orthorhombic ScRhW3O12 (scandium rhodium tungsten oxide) (#40) / ML-r2SCAN / highest zone-center longitudinal optical phonon frequency 1022 cm-1
tetragonal SrLaCrO4 (strontium lanthanum chromium oxide) (#107) / ML-r²SCAN+U / highest zone-center longitudinal optical phonon frequency 715 cm-1
monoclinic FeRbP2O7 (#4) / ML-r²SCAN+U / highest zone-center longitudinal optical phonon frequency 1265 cm-1
triclinic Mg2Co3Se8 (magnesium cobalt selenide) (#2) / ML-r²SCAN+U / highest zone-center longitudinal optical phonon frequency 310 cm-1